| Crystal | Method | Remark | Effective work function (EWF) [eV] |
|---|---|---|---|
| Cd deposited on Al₂O₃ | ML-r2SCAN | a learned potential made the glass; this method failed a lab check | 3.81 |
| TaSi deposited on HfO₂ | ML-r2SCAN | a learned potential made the glass; this method failed a lab check | 3.96 |
| crystalline Pd₃Hf deposited on Al₂O₃, with 2 O/nm² at the interface | ML-r2SCAN | a learned potential made the glass; this method failed a lab check | 4.51 |
| Ta3Sb on amorphous HfSiO4 | ML-r2SCAN | a learned potential made the glass; this method failed a lab check | 4.49 |
| VNi deposited on HfSiO₄ | ML-r2SCAN | a learned potential made the glass; this method failed a lab check | 4.33 |
| W₃Ir deposited on ZrO₂ | ML-r2SCAN | a learned potential made the glass; this method failed a lab check | 4.16 |
| Zr₃Pt deposited on ZrO₂ | ML-r2SCAN | a learned potential made the glass; this method failed a lab check | 3.68 |
| Sn₃Pb deposited on ZrO₂ | ML-r2SCAN | a learned potential made the glass; this method failed a lab check | 4.25 |
| crystalline TiAlC₂ deposited on Al₂O₃ | ML-r2SCAN | a learned potential made the glass; this method failed a lab check | 3.60 |
| crystalline TiVN₂ deposited on HfSiO₄ | ML-r2SCAN | a learned potential made the glass; this method failed a lab check | 4.11 |
| Nb3Y on amorphous ZrO2 | ML-r2SCAN | a learned potential made the glass; this method failed a lab check | 3.62 |
| crystalline Zr deposited on HfSiO₄ | ML-r2SCAN | a learned potential made the glass; this method failed a lab check | 3.91 |
| largely disordered LaMo deposited on Al₂O₃, with 4.5 O/nm² at the interface | ML-r2SCAN | a learned potential made the glass; this method failed a lab check | 2.97 |
| crystalline Mg₃BaN₄ deposited on HfSiO₄, with 4.5 O/nm² at the interface | ML-r2SCAN | a learned potential made the glass; this method failed a lab check | 4.11 |
| crystalline Ti₃MoC₄ deposited on HfSiO₄, with 2 O/nm² at the interface | ML-r2SCAN | a learned potential made the glass; this method failed a lab check | 5.63 |
| crystalline NbYAg₂ deposited on Al₂O₃ | ML-r2SCAN | a learned potential made the glass; this method failed a lab check | 3.61 |
| largely disordered LaPt deposited on Al₂O₃, with 4.5 O/nm² at the interface | ML-r2SCAN | a learned potential made the glass; this method failed a lab check | 3.39 |
| Ti₃Mo deposited on SiO₂ | ML-r2SCAN | a learned potential made the glass; this method failed a lab check | 3.76 |
| BaGa on amorphous ZrO2 | ML-r2SCAN | a learned potential made the glass; this method failed a lab check | 3.53 |
| W3Nb on amorphous ZrO2 | ML-r2SCAN | a learned potential made the glass; this method failed a lab check | 3.97 |
| crystalline Ba₃HfN₄ deposited on HfSiO₄ | ML-r2SCAN | a learned potential made the glass; this method failed a lab check | 3.77 |
| CdZn deposited on HfO₂ | ML-r2SCAN | a learned potential made the glass; this method failed a lab check | 3.77 |
| largely disordered Al₃Pt deposited on HfO₂, with 2 O/nm² at the interface | ML-r2SCAN | a learned potential made the glass; this method failed a lab check | 3.51 |
| crystalline W₃Al deposited on Al₂O₃ | ML-r2SCAN | a learned potential made the glass; this method failed a lab check | 4.21 |
| TiRh deposited on SiO₂ | ML-r2SCAN | a learned potential made the glass; this method failed a lab check | 4.05 |
| crystalline BaZrN₂ deposited on HfO₂, with 7 O/nm² at the interface | ML-r2SCAN | a learned potential made the glass; this method failed a lab check | 3.86 |
| crystalline MoTiC₂ deposited on ZrO₂ | ML-r2SCAN | a learned potential made the glass; this method failed a lab check | 4.19 |
| CuSc deposited on Al₂O₃, with 7 O/nm² at the interface | ML-r2SCAN | a learned potential made the glass; this method failed a lab check | 3.46 |
| MoSc deposited on HfO₂, with 4.5 O/nm² at the interface | ML-r2SCAN | a learned potential made the glass; this method failed a lab check | 3.42 |
| NbAl deposited on Al₂O₃ | ML-r2SCAN | a learned potential made the glass; this method failed a lab check | 3.85 |
| ReTa deposited on ZrO₂ | ML-r2SCAN | a learned potential made the glass; this method failed a lab check | 3.98 |
| crystalline CdTi deposited on HfSiO₄ | ML-r2SCAN | a learned potential made the glass; this method failed a lab check | 3.93 |